Within ML-r²SCAN+rVV10, the Bi2Ir2O7 (111)/AlInAs2 (112) [zincblende (110)] interface (remark: this method failed a lab check) is found to have a work of separation of 1.7 J/m².
Within ML-r2SCAN meta-GGA, glassy silicon lanthanum oxynitride (La/(Si+La) = 0.26, N/(N+O) = 0.48) (remark: a learned potential made the glass) is found to have a low-frequency dielectric constant of 12.
amorphous Zr55Ti45 oxynitride with 33% N was studied in ML-r²SCAN+rVV10 (remark: a learned potential made the glass), where its material density equals 5.0 g/cm3.
P63/mmc BaAgP(10-10) on P63/mmc InGaO3(10-12) was studied in ML-r²SCAN+rVV10 with HSE06 band edges, where its barrier height for holes going from BaAgP to InGaO3 equals 3.7 eV.